These calculated values have been blurred a little, so none is exact

compound; symmetry; case; theory; remark; result
wurtzite aluminum nitride; -; Zn_Al; approximate HSE06; -; acceptor ionization energy (0/-) 0.98 eV
monoclinic zirconia; P21/c; nearest-neighbor Si_Zr–Sc_Zr pair; approximate HSE06; "some electrons of Sc_Zr–Si_Zr(-2) may be the host's own; some electrons of Sc_Zr–Si_Zr(-3) may be the host's own"; triple acceptor level (2-/3-) above Ev 5.08 eV
zinc-blende InP; F-43m; N on P's site next to a vacancy of In; approximate HSE06; "N_P–v_In(+3) can rearrange into a lower defect; the host may rearrange around N_P–v_In(+3); N_P–v_In(+1) can rearrange into a lower defect; the host may rearrange around N_P–v_In(+1); N_P–v_In can rearrange into a lower defect"; transition level (3+/+) above Ev 0.71 eV
monoclinic IGZO; P2/m; nearest-neighbor F_i–Si_Ga pair, alloy with ordered site occupancy; approximate HSE06; "Si_Ga–F_i(+2) can rearrange into a lower defect; Si_Ga–F_i can rearrange into a lower defect; the host may rearrange around Si_Ga–F_i(+2)"; double donor level (2+/+) above Ev 0.04 eV
monoclinic hafnium oxide; -; nearest-neighbor Cu_i–Ba_Hf pair; approximate HSE06; -; double donor level (2+/+) above Ev 1.09 eV
cubic calcium fluoride; -; nearest-neighbor Na_Ca–Na_Ca pair; approximate HSE06; -; double acceptor level (-/2-) above Ev 1.67 eV